compound & symmetry & theory & static dielectric constant \\
\hline
Cr2MgP2S6 & C2/c & ML-r2SCAN and r2SCAN+rVV10 & 8.8 \\